These calculated values have been blurred a little, so none is exact.

[approximate PBE0] The binding energy (positive if they attract) (N_O(+1) + N_O(+1) → N_O–N_O(+2)) for N_O–N_O in θ-aluminum oxide is about 2.54 eV.
What does approximate r2SCAN give for the binding energy (positive if they attract) (C_Ga(+1) + Ge_Ga(+1) → C_Ga–Ge_Ga(+2)) of C_Ga–Ge_Ga in wurtzite gallium(III) nitride? about 0.09 eV.
For reference, the approximate HSE06 binding energy (positive if they attract) (Fermi level at the valence band's top) for Te_Si–Nᵢ in diamond cubic silicon is 0.4 eV.
Q: What is the approximate PBE0 binding energy (positive if they attract) (Mg_Al(0) + v_La(0) → Mg_Al–v_La(0)) for Mg on Al's site next to a vacancy of La in rhombohedral LaAlO3 (R-3c) (remark: the host may rearrange around Mg_Al–v_La(0))? A: about 1.27 eV.
For Li_Mg–V_Mg in rock salt magnesia, the approximate HSE06 binding energy (positive if they attract) (Li_Mg(-1) + v_Mg(-1) → Li_Mg–v_Mg(-2)) is -0.33 eV.
The approximate r2SCAN data give the binding energy (positive if they attract) (Ga_Mg(-1) + v_Mg(-2) → Ga_Mg–v_Mg(-3)) for Ga on Mg's site next to a vacancy of Mg in MgO (Fm-3m) as -0.8 eV.
The predicted binding energy (positive if they attract) (Al_Sn(-1) + Nb_Sn(+1) → Al_Sn–Nb_Sn(0)) for Al_Sn–Nb_Sn in cassiterite (stannic oxide), using approximate r2SCAN, is about 0.53 eV.
For La_Zr–Ta_Hf in HfZrO₄ (HZO) (#7, an ordered alloy) (remark: some electrons of La_Zr–Ta_Hf(-4) may be the host's own; some electrons of Ta_Hf(-3) may be the host's own), approximate PBE0 gives the binding energy (positive if they attract) (La_Zr(-1) + Ta_Hf(-3) → La_Zr–Ta_Hf(-4)) as -0.1 eV.
If approximate HSE06 is used for La on Zr's site next to Y on Zr's site in monoclinic ZrO2 (P21/c), the resulting binding energy (positive if they attract) (Fermi level at mid-gap) is 0.01 eV.
What does approximate r2SCAN give for the binding energy (positive if they attract) (Y_Al(0) + v_O(0) → Y_Al–v_O(0)) of Y on Al's site next to a vacancy of O in alpha-Al2O3 (R-3c)? 1.1 eV.
Q: What is the approximate PBE0 binding energy (positive if they attract) (Ga_Zn(+1) + Sn_Zn(+2) → Ga_Zn–Sn_Zn(+3)) for Ga on Zn's site next to Sn on Zn's site in wurtzite ZnO (P63mc)? A: about -0.99 eV.
With exchange and correlation described by approximate r2SCAN, the binding energy (positive if they attract) (Si_Y(-1) + Zr_Y(+1) → Si_Y–Zr_Y(0)) for Si on Y's site next to Zr on Y's site in cubic Y2O3 (Ia-3) is about 0.0 eV.
Next is B on Ga's site next to interstitial F in wurtzite GaN (P63mc) (remark: B_Ga–F_i can rearrange into a lower defect; F_i can rearrange into a lower defect), where approximate HSE06 puts the binding energy (positive if they attract) (B_Ga(0) + F_i(-1) → B_Ga–F_i(-1)) at 0.5 eV.
Next is Hf_Al–La_Al in α-aluminum oxide (#167) (remark: Hf_Al–La_Al(+3) may not be converged), where approximate HSE06 puts the binding energy (positive if they attract) (Hf_Al(+1) + La_Al(+2) → Hf_Al–La_Al(+3)) at about -0.42 eV.
For Mg_Zn–N_O in InGaZnO₄ (IGZO) (#10, an ordered alloy), we find the approximate r2SCAN binding energy (positive if they attract) (Mg_Zn(0) + N_O(0) → Mg_Zn–N_O(0)) to be 0.33 eV.
With exchange and correlation described by approximate PBE0, the binding energy (positive if they attract) (Ga_Hf(0) + Y_Zr(0) → Ga_Hf–Y_Zr(0)) for Ga on Hf's site next to Y on Zr's site in HfZrO4 (Pc, an ordered alloy) is about 1.09 eV.
The binding energy (positive if they attract) (Fermi level at mid-gap) that approximate HSE06 assigns to a vacancy of Ge next to a vacancy of Ge in zinc-blende SiGe (F-43m, an ordered alloy) (remark: v_Ge–v_Ge(-1) can rearrange into a lower defect; v_Ge(-1) can rearrange into a lower defect) is about 1.9 eV.
The approximate r2SCAN functional places the binding energy (positive if they attract) (C_O(-2) + v_O(-2) → C_O–v_O(-4)) for C_O–V_O in HfZrO₄ (HZO) (#7, an ordered alloy) at about 0.27 eV.
